Learned estimates of DFT results for materials that may not exist (not calculations).

an ML model of a dielectric-dependent hybrid with spin–orbit coupling gives PbZr$_{0.5}$Sn$_{0.5}$O$_{3}$/Ca$_{0.5}$Pb$_{0.5}$Zr$_{0.5}$Hf$_{0.5}$O$_{3}$, (001) orientation, at the in-plane lattice constant of SrSnO$_{3}$ (remark: this method failed a lab check) an electron barrier from PbZr$_{0.5}$Sn$_{0.5}$O$_{3}$ into Ca$_{0.5}$Pb$_{0.5}$Zr$_{0.5}$Hf$_{0.5}$O$_{3}$ of 1.6 eV.

an ML model of a dielectric-dependent hybrid with spin–orbit coupling gives BiLuO$_{3}$/La$_{0.5}$Bi$_{0.5}$Al$_{0.25}$Sc$_{0.75}$O$_{3}$, (001) orientation, at the in-plane lattice constant of SrTiO$_{3}$ (remark: this method failed a lab check) an electron barrier from BiLuO$_{3}$ into La$_{0.5}$Bi$_{0.5}$Al$_{0.25}$Sc$_{0.75}$O$_{3}$ of -0.3 eV.

an ML model of a dielectric-dependent hybrid with spin–orbit coupling predicts that YGa0.75Sc0.25O3/LaAl0.75Ga0.25O3 on YGa0.75Sc0.25O3(001) (remark: this method failed a lab check) has an electron barrier from YGa$_{0.75}$Sc$_{0.25}$O$_{3}$ into LaAl$_{0.75}$Ga$_{0.25}$O$_{3}$ of -0.7 eV.

an ML model of a dielectric-dependent hybrid with spin–orbit coupling gives Sr$_{0.5}$Pb$_{0.5}$HfO$_{3}$/KTa$_{0.75}$Nb$_{0.25}$O$_{3}$, (001) orientation, at the in-plane lattice constant of Sr$_{0.5}$Pb$_{0.5}$TiO$_{3}$ (remark: this method failed a lab check) an electron barrier from Sr$_{0.5}$Pb$_{0.5}$HfO$_{3}$ into KTa$_{0.75}$Nb$_{0.25}$O$_{3}$ of -1.5 eV.

an ML model of a dielectric-dependent hybrid with spin–orbit coupling predicts that NaTa0.75Sb0.25O3/LaAlO3 on SrSnO3(001) (remark: this method failed a lab check) has an electron barrier from NaTa$_{0.75}$Sb$_{0.25}$O$_{3}$ into LaAlO$_{3}$ of 1.2 eV.

an ML model of a dielectric-dependent hybrid with spin–orbit coupling predicts that La$_{0.5}$Y$_{0.5}$Sc$_{0.25}$In$_{0.75}$O$_{3}$/BaTiO$_{3}$, (001) orientation, at the in-plane lattice constant of KSbO$_{3}$ (remark: this method failed a lab check) has an electron barrier from La$_{0.5}$Y$_{0.5}$Sc$_{0.25}$In$_{0.75}$O$_{3}$ into BaTiO$_{3}$ of -2.1 eV.

an ML model of a dielectric-dependent hybrid with spin–orbit coupling predicts that LaScO3/CaSnO3 on PrScO3(001) (remark: this method failed a lab check) has an electron barrier from LaScO$_{3}$ into CaSnO$_{3}$ of -2.3 eV.

an ML model of a dielectric-dependent hybrid with spin–orbit coupling predicts that La$_{0.5}$Bi$_{0.5}$InO$_{3}$/LaInO$_{3}$, (001) orientation, at the in-plane lattice constant of Ba$_{0.5}$Pb$_{0.5}$SnO$_{3}$ (remark: this method failed a lab check) has an electron barrier from La$_{0.5}$Bi$_{0.5}$InO$_{3}$ into LaInO$_{3}$ of 0.3 eV.